# Predictions of a model fitted to DFT for materials that may not exist (not simulated directly)

Compound; Space group; Theory; Interband ε2 averaged over 800–2500 nm
hexagonal C2Te5Y7; P63/mmc, No. 194; ML-r²SCAN+rVV10; 7.6